{"formula": "V6O5F19", "sg": "P1", "xc": "ML-r2SCAN+U and HSE06", "electronic permittivity": 2.74}